# A fitted model's guesses for known or invented materials (not calculations)

At the ML-HSE06 level, Ni₃C₂O₅(OH)₄ in P31m shows a predicted band gap of 5.02 eV.